Values estimated by a neural network for known or invented materials (not simulated directly)

| crystal | symmetry | system | functional | remark | result |
|---|---|---|---|---|---|
| glassy Se26Si11Ga14Te49 | - | - | ML-r2SCAN+D3 | a learned potential made the glass | estimated band gap excluding tail states 1.18 eV |
| ordered ZnTe0.8S0.2 | Imm2, no. 44 | antimony dopant on a tellurium site, at the defect's most favorable μ limit | ML-r2SCAN+rVV10 with HSE06 band edges | further charges may be stable | defect formation energy at mid-gap 0.33 eV |
| InAl4Sb5 | Imm2 | - | ML-r2SCAN+rVV10 | - | isotope-pure κph at T = 300 K, averaged over directions (BTE, r2SCAN) 19.7 W/m-K |
| Ti3TaGe8(10-11) slab | R3m, no. 160 | - | ML-r²SCAN | - | surface energy σ 1.13 J/m² |
| InP/In0.5625Al0.4375As on GaSb(001) | - | - | ML-HSE06 + SOC | this method failed a lab check | ΔEc (In0.5625Al0.4375As relative to InP) 0.09 eV |
| C6H16ClAs | P2_1, no. 4 | - | ML-r2SCAN+rVV10 | - | electron band mass 1.88 m0 |
| CdF2(111) (Fm-3m) on a MgPSe3(0001) (R-3) substrate | - | - | ML-r2SCAN+rVV10 | this method failed a lab check | separation work 0.31 J/m² |
| Na3Tm2InSe6 | C2/m, no. 12 | molybdenum dopant on an indium site | ML-DD-RSH-CAM | further charges may be stable; 4f levels left out | (0/-1) level relative to the valence band maximum 1.87 eV |